Surrogate-model predictions for materials that may not exist (not calculations).

Task: estimate the ML-r²SCAN and r²SCAN+rVV10 result for TlHg2Cl5 in P21/m.
Answer: optical dielectric constant 4.05

Q: What does ML-r²SCAN+rVV10 give for neutral $\mathrm{v_{Se}}$ in AlMgSe$_4$Y in I$\bar{4}$, #82 (Se-rich regime)?
A: The defect formation enthalpy ΔH$_f$ is 3.54 eV.

Q: What does ML-r2SCAN meta-GGA give for Mo$_8$O$_{48}$Sr$_3$Zn$_{21}$ in Pm, #6?
A: The r2SCAN-calculated ε$_{inf}$ is 3.92.

Task: estimate the ML-r2SCAN meta-GGA result for neutral $\mathrm{v_{Rh}}$ in As$_4$Rh$_2$ in C2/m, #12 (Rh-rich regime).
Answer: defect formation enthalpy ΔH$_f$ 3.73 eV